Values estimated by a neural network for real and hypothetical materials.

Calculations on Ag3Mg4CdOBr11 [Pm, no. 6] with ML-DD-r2SCANH with spin-orbit coupling yield an offset of the lowest direct gap above the band gap computed with DD-r²SCANH of 0.01 eV. Calculations on Ag2Cu2MgCdGe2Te8 [P1, no. 1] with ML-DD-r2SCANH with spin-orbit coupling yield an offset of the lowest direct gap above the band gap computed with DD-r²SCANH of 0.01 eV. Calculations on Na5InO4 [P21/m] with ML-DD-r2SCANH with spin-orbit coupling yield an offset of the lowest direct gap above the band gap computed with DD-r²SCANH of 0.00 eV. With ML-DD-r2SCANH with spin-orbit coupling, we obtain for Zn5O4S [Imm2, no. 44] an offset of the lowest direct gap above the band gap computed with DD-r²SCANH of 0.00 eV. With ML-DD-r2SCANH with spin-orbit coupling, we obtain for Lu2ZrGa2MoO11 [P1] an offset of the lowest direct gap above the band gap computed with DD-r²SCANH of 0.06 eV. Calculations on NaCa3CoO6 [P2/m, no. 10] with ML-DD-r2SCANH with spin-orbit coupling yield an offset of the lowest direct gap above the band gap computed with DD-r²SCANH of 0.04 eV. Calculations on RbTaSe2 [R3m, no. 160] with ML-DD-r2SCANH with spin-orbit coupling yield an offset of the lowest direct gap above the band gap computed with DD-r²SCANH of 0.24 eV. With ML-DD-r2SCANH with spin-orbit coupling, we obtain for BeInGeN3 [Cc] an offset of the lowest direct gap above the band gap computed with DD-r²SCANH of 0.00 eV. Calculations on Zr(TeO3)2 [P21, no. 4] with ML-DD-r2SCANH with spin-orbit coupling yield an offset of the lowest direct gap above the band gap computed with DD-r²SCANH of 0.05 eV. Calculations on Li3AuN2 [P42/mnm, no. 136] with ML-DD-r2SCANH yield an offset of the lowest direct gap above the band gap computed with DD-r²SCANH of 0.13 eV. Calculations on Ba5Zr2N6 [C2/c] with ML-DD-r2SCANH with spin-orbit coupling yield an offset of the lowest direct gap above the band gap computed with DD-r²SCANH of 0.05 eV. With ML-DD-r2SCANH with spin-orbit coupling, we obtain for Nb3Zn2Ni4N9 [P1] an offset of the lowest direct gap above the band gap computed with DD-r²SCANH of 0.13 eV. With ML-DD-r2SCANH with spin-orbit coupling, we obtain for Sr2La2Sc2O7Se [Cmmm, no. 65] an offset of the lowest direct gap above the band gap computed with DD-r²SCANH of 0.00 eV. With ML-DD-r2SCANH with spin-orbit coupling, we obtain for Ag2WSe2S2 [P42/m, no. 84] an offset of the lowest direct gap above the band gap computed with DD-r²SCANH of 0.36 eV. Calculations on CsH [Fm-3m] with ML-DD-r2SCANH with spin-orbit coupling yield an offset of the lowest direct gap above the band gap computed with DD-r²SCANH of 0.00 eV. Calculations on strontium hexaaluminate (SrAl12O19) with ML-DD-r2SCANH with spin-orbit coupling yield an offset of the lowest direct gap above the band gap computed with DD-r²SCANH of 0.00 eV.